Calculated results with some random noise added

approximate HSE06 run on m-hafnium oxide, Si_Hf–La_Hf (remark: the host may rearrange around La_Hf–Si_Hf(+2)) finished: transition level ε(2+/0) measured from the VBM = 0.5 eV